ML-r2SCAN+D3 gives amorphous As25Sb9Se66 (remark: a learned potential made the glass) an estimated E_gap (excl. tail states) of 1.53 eV.
ML-r2SCAN+D3 predicts that a-As11Ga11S78 (remark: a learned potential made the glass) has an estimated E_gap (excl. tail states) of 1.76 eV.
ML-hybrid DFT (HSE06) gives a-Si0.93Mg0.07O1.38N0.367 (remark: a learned potential made the glass) an estimated Eg including tail states of 4.85 eV.
ML-hybrid DFT (HSE06) gives amorphous 77.3SiO2-18.4Sc2O3-2.5Y2O3-1.8Al2O3 (mol%) (remark: a learned potential made the glass) an estimated Eg including tail states of 5.66 eV.
ML-DFT (r2SCAN) gives amorphous 86.4SiO2-11.9Ta2O5-1.7Y2O3 (mol%) (remark: a learned potential made the glass) an estimated Eg including tail states of 4.17 eV.
ML-hybrid DFT (HSE06) predicts that amorphous Ga87Mg13 oxide (remark: a learned potential made the glass) has an estimated Eg including tail states of 4.11 eV.
ML-hybrid DFT (HSE06) gives a-Sb33As48Te19 (remark: a learned potential made the glass) an estimated E_gap (excl. tail states) of 1.27 eV.
ML-r2SCAN+D3 gives a-Si14Se48Te38 (remark: a learned potential made the glass) an estimated E_gap (excl. tail states) of 1.29 eV.